{"compound": "Co₃HfScZr", "space_group": "#1", "method": "ML-r2SCAN", "plasma frequency [eV]": 3.12}